Surrogate-model predictions for real and hypothetical materials (not calculations)

1. GeSi7O16 (Immm): ML-r²SCAN conduction-band effective mass 0.50 m₀
2. LaBr2F (C2/m): ML-r2SCAN+rVV10 conduction-band effective mass 12.3 m₀
3. BaAl2Po4 (I422): ML-r2SCAN+rVV10 conduction-band effective mass 0.269 m₀
4. Pt6H6I2Br2O (P1): ML-r2SCAN+rVV10 conduction-band effective mass 1.02 m₀
5. C30H38Br6O2 (P-1): ML-r2SCAN+rVV10 conduction-band effective mass 5.8 m₀
6. LiMnBiP2O9 (P1): ML-r2SCAN+U conduction-band effective mass 3.4 m₀
7. Zn2Al2PN5 (Cmc21): ML-r2SCAN+rVV10 conduction-band effective mass 0.37 m₀
8. Li2ZrTe3Cl5F13 (R-3m): ML-r2SCAN+rVV10 conduction-band effective mass 2.21 m₀